Estimated by a model fitted to DFT

According to ML-estimated HSE06, the Se_C-Cl_i pair in 4H-SiC (remark: shallow levels aren't counted) has a ε(0/-1) referenced to the valence band edge of 2.83 eV.
According to ML-estimated HSE06, the Re_Al-Re_Al complex in theta-Al2O3 has a binding energy with the Fermi level at mid-gap of -0.07 eV.
At the surrogate HSE06 level, a complex of a Re_Hf substitution and a Li_i interstitial in monoclinic HfO2 shows a complex binding energy for total charge -2 of 1.16 eV.
At the ML-predicted r2SCAN level, ruthenium migration by the interstitial mechanism in ZrO2 (P42/nmc) (tetragonal, charge +2) shows a kinetic barrier to long-range diffusion of 2.56 eV.
At the surrogate HSE06 level, Sr on the Ga site paired with a Ta atom occupying a Ga site in β-Ga2O3 shows a binding energy (positive if they attract) (Sr_Ga(0) + Ta_Ga(+2) → Sr_Ga–Ta_Ga(+2)) of 0.41 eV.
According to estimated HSE06, Zn on the Ga sublattice and interstitial Cu side by side in wurtzite GaN has a binding energy when E_F lies at the conduction band's bottom of 0.84 eV.